# ML estimates (not simulated directly)

ML-r2SCAN run on Fe8Co3NiAg2Sn2Au8 in P-1, #2 finished: ω_p = 4.72 eV
ML-r2SCAN with HSE06's shift run on amorphous Sn-doped GeO2 (23 cation % Sn) (remark: a learned potential made the glass; this method failed a lab check) finished: estimated band gap energy by the Tauc method = 3.80 eV
ML-r2SCAN+rVV10 with HSE06 band edges run on Au(001) on a rhombohedral oxyfluoride-type YOF(0001) substrate finished: n-type SBH = 3.90 eV
ML-HSE06 run on La4Al2O9 in P21/c, neutral O vacancy, O-rich finished: defect formation energy = 6.28 eV